Surrogate-model predictions

## Hf0.5Zr0.5O2 in hafnia's polar orthorhombic form, with Hf and Zr in alternate (001) planes, B-on-Hf substitution directly beside Ta at a site normally held by Hf
ML-estimated HSE06 results
remark: shallow levels aren't counted
transition level above valence band (-2/-3): 5.24 eV